Neural-network predictions for real and hypothetical materials:

compound & space group & system & theory & remark & result \\
\hline
gallium in copper at 650 K & - & - & ML-r²SCAN & - & free energy of grain boundary segregation -0.2 eV \\
3C-SiC(110)/InP3 interface & - & - & ML-r²SCAN & - & interfacial energy σ 2.0 J/m^2 \\
β-Ga2O3/β-Al1.5In0.5O3 on β-AlGaO3(−201) & - & - & an ML model of a dielectric-dependent hybrid + spin-orbit coupling & this method failed a lab check & VBM of β-Ga2O3 relative to β-Al1.5In0.5O3 0.0 eV \\
wolframite-structured MgWO4(−111) with a Pb(001) overlayer & - & - & ML-r²SCAN+rVV10 & this method failed a lab check & work of separation 0.3 J/m^2 \\
Ga5Lu3O12 garnet & - & N substitutional on O & ML-r²SCAN with HSE06 band edges & further charges may be stable & (0/+) defect level above the top of the valence band 1.8 eV \\
BiInSr2O6 & Fm-3m & - & ML-HSE & - & predicted electronic band gap 1.5 eV \\
germanium in copper at 800 K & - & - & ML-r²SCAN & - & free energy of grain boundary segregation -0.4 eV \\
ZnN2F2 & P-3m1 & native F interstitial, in the growth that favours it most & ML-r²SCAN with HSE06 band edges & further charges may be stable & defect formation energy E^f for a mid-gap Fermi level 1.0 eV \\